amorphous BCN:H (44 at.% B, 16 at.% C, 24 at.% N and 16 at.% H, density 1.753 g/cm³) by ML-r2SCAN+rVV10 (remark: a learned potential made the glass) => formation energy -0.38 eV per atom